To the reader: each result here is what a machine-learned model estimates the named functional would give, not a calculation or measurement. Some random noise has been added.

In the estimated HSE06 description of the Zr interstitial complexed with the Nb interstitial in Si-I, the Eb (neutral defects, positive = bound) is 1.4 eV.
For the binding energy (positive if they attract) (between neutral defects) of Pd on Si's site next to interstitial Co in diamond cubic Si (Fd-3m), estimated HSE06 yields 1.9 eV.
Checked the estimated HSE06 neutral-state binding energy for lanthanum occupying one W site directly beside magnesium on the W sublattice in monolayer WS$_2$ and got 1.3 eV.
For the binding energy (positive if they attract) (between neutral defects) of Si on O's site next to interstitial Mo in rutile GeO2 (P42/mnm), estimated HSE06 yields 3.41 eV.
The E_bind (energy released on pairing) for neutral defects for interstitial Co next to interstitial vanadium in CuAu-I ordered InGaAs2 (P-4m2, an ordered alloy), according to estimated HSE06, is about 1.7 eV.
Checked the estimated HSE06 binding energy of the complex (neutral defects, positive = bound) for the In-F pair (In_Cd–F_i) in cadmium telluride CdTe and got about 2.1 eV.
We report the estimated r2SCAN segregation energy (energy change on moving the dopant from inside the semiconductor to its most stable interface site) for selenium substituting for Si located at the Si(001)/NbCrN (relaxed from COD 1528599) boundary (remark: an idealized interface) as -2.35 eV.
For hafnium at an interstitial site at the Si(111) face beneath a layer of LaCu$_2$ (remark: an idealized interface), the interfacial segregation energy expected from estimated r2SCAN is -1.3 eV.
Estimated HSE06 puts the complex binding energy (neutral defects, energy cost of separating the pair) for interstitial Mn next to interstitial vanadium in diamond cubic Si (Fd-3m) at 1.4 eV.
For a Li–O defect pair (Li_Ge–O_Ge) in zinc-blende Si0.5Ge0.5 (an ordered alloy), estimated HSE06 gives the binding energy (positive if they attract) (between neutral defects) as 2.32 eV.
In the estimated r2SCAN description of a single phosphorus atom replacing Si at the boundary between Si(110) and a film of IrSi (remark: an idealized interface), the segregation energy (energy change on moving the dopant from inside the semiconductor to its most stable interface site) is -1.1 eV.
Estimated r2SCAN segregation energy (negative when the best interface site is more stable than a site inside the semiconductor) for scandium at an interstitial site located at the Ge(110)/Y$_3$Si$_5$ boundary (remark: an idealized interface): -2.81 eV.
For the segregation energy (best interface site versus semiconductor bulk, negative values favour pile-up) of the Ag_i defect placed at the ErS-on-Si(111) interface (remark: an idealized interface), estimated r2SCAN yields -3.1 eV.
The pairing energy (neutral pair from neutral constituents, isolated defects minus complex) that estimated HSE06 assigns to a defect pair of Ge-site Y and Si-site Ru in zinc-blende Si<sub>0.5</sub>Ge<sub>0.5</sub> (ordered alloy phase) is 2.1 eV.
The estimated HSE06 number for the binding energy (positive if they attract) (between neutral defects) of a Zn–Mn defect pair (Zn_Si–Mn_i) in zinc-blende Si0.5Ge0.5 (ordered alloy) is 2.12 eV.
